Estimates from a network trained on simulations.

[ML-r2SCAN] Sc2Co2In in Immm: mean sound speed = 2.85 km/s